Estimates from a network trained on simulations for materials that may not exist (not first-principles results).

IrIn (C2/m), (1 1 -1) surface plane by an ML model of the study of adsorption in HSE06 (starting from r²SCAN's structures) → adsorption energy of N by HSE06 0.45 eV
MnFeSi5 (P4/nmm), (1 0 1) surface plane by ML-RPBE → adsorption energy of N by RPBE -0.18 eV
EuYbSi4N7 (P6_3mc), (11-20) surface plane by an ML model of the study of adsorption in HSE06+D4 (starting from r²SCAN's structures) → adsorption energy of N by HSE06+D4 0.77 eV
double perovskite Ba2InNbO6, (1 0 0) surface plane by an ML model of the study of adsorption in HSE06 (starting from r²SCAN+U's structures) → adsorption energy of NH3 by HSE06 -0.95 eV